Estimates, from a fitted model

# ML-estimated hardness [GPa]; ML-estimated volume modulus [GPa]
Zr0.38Ta0.62C = 23.8, 290
CaTe2S5 = 1.24, 23
Ta2.37Mn0.63 = 7.5, 220
Nb0.97Rh0.03 = 1.48, 180
GeB2Ir5 [I4/mcm] = 11.0, 300
AgTbS = 2.70, 80
V3Ni2 [#127] = 6.5, 200
Fe3Ni5 = 1.71, 180